Neural-network predictions for known or invented materials

crystal	space group	case	functional	remark	result
a-Al2O3 with a crystalline RuV overlayer, with 4.5 O/nm² at the interface	-	-	ML-DFT-r2SCAN	a learned potential made the glass; this method failed a lab check	gate electrode EWF 4.7 eV
FeZn	Pm-3m	(210) surface	ML-DFT-r2SCAN	-	WF 4.3 eV
C14H13N3O7	P-1	-	ML-DFT-HSE06	-	estimated bandgap 3.1 eV
Ti dissolved in Cu at 700 K	-	-	ML-DFT-r2SCAN	-	grain-boundary segregation free energy ΔG_seg -0.4 eV
WMg3O6	Ia-3	-	ML-DFT-r2SCAN	-	ΔH_f -2.7 eV/atom
Nb2AuSe6	C2/m	-	ML-r²SCAN+rVV10	-	estimated bandgap 0.0 eV
Al(001) deposited on W2C(111)	-	-	ML-r²SCAN+rVV10	this method failed a lab check	work of separation 3.2 J m⁻²
InNi2Sr(01-18) surface	R-3m	-	ML-DFT-r2SCAN	-	WF 3.3 eV
Ca3NaSiS3	I-43m	-	ML-DFT-r2SCAN	-	modulus of rigidity 31 GPa
MgGa2Te4	R-3m	-	ML-r²SCAN+rVV10	-	estimated bandgap 0.2 eV
FeAs4	C222_1	sulfur replacing arsenic, optimal growth conditions for forming the defect	ML-r²SCAN with HSE06 band edges	further charges may be stable	formation energy for E_F in the middle of the band gap 0.7 eV
Ge5H11MnNO6	Cc	-	ML-r²SCAN+U+rVV10	without LO-TO splitting	ω_max(Γ) 3303 cm⁻¹
Pt5Te2	C2/c	-	ML-DFT-PBEsol	-	intrinsic resistivity at 300 K 51 μΩ cm
Au(111) on an AlAs(100) substrate	-	-	ML-r²SCAN+rVV10	this method failed a lab check	work of separation 1.8 J m⁻²
ScZrPd6	Fm-3m	(100) surface	ML-DFT-r2SCAN	-	r²SCAN adsorption energy of H -0.7 eV
Ga–Ti–O–N glass (40.8 at.% Ga, 2.1 at.% Ti, 39.9 at.% O and 17.1 at.% N)	-	-	ML-DFT-r2SCAN	a learned potential made the glass	estimated bandgap with tail states 2.4 eV